Predictions of a model fitted to DFT for possibly hypothetical materials

With an ML model of a learned potential, we obtain for amorphous germanium lanthanum aluminum oxide (La/(Ge+La+Al) = 0.21, Al/(Ge+La+Al) = 0.2) a density of 4.11 g/cm³.

Calculations on ReDyLi2O6 in P2_1/c with ML-HSE (remark: 4f levels left out) yield an estimated band gap of 3.33 eV.

Calculations on BiAgSr3O6 in R-3c with ML-r²SCAN yield an electronic permittivity of 4.17.

With ML-r²SCAN, we obtain for Ga2Rb2Po3Se in I-42d (for T = 300 K) an isotopically pure lattice thermal conductivity of 0.49 W/(m K).

Calculations on ZnSrCuS3 in Pnma with ML-r²SCAN+rVV10 (remark: without LO-TO splitting) yield a highest zone-center phonon of 359 cm-1.

Calculations on HfZr deposited on amorphous Al2O3 with ML-r²SCAN (remark: a learned potential made the glass; this method failed a lab check) yield an effective work function of 3.69 eV.

Calculations on the (1-21) ordered YMg0.5Zn2.5Ag2Pt2 surface in P1 with ML-r²SCAN yield a work function of 4.07 eV.

With ML-HSE, we obtain for AlScBa3N4 in Pnna an estimated band gap of 2.46 eV.

With ML-r²SCAN+rVV10, we obtain for Nb3SbSe3S3 in Immm a shear modulus of 39.6 GPa.

With ML-r²SCAN, we obtain for the (101) surface of La2Pd2Pb in P4/mbm a surface energy of 0.96 J/m2.

With ML-HSE, we obtain for Al2ZnSiN4 in P2_1/m an estimated band gap of 4.66 eV.

With ML-r²SCAN+rVV10 with HSE06 band edges, we obtain for the Pt(111)/1L-h-BN junction (remark: this method failed a lab check) an electron barrier of 3.94 eV.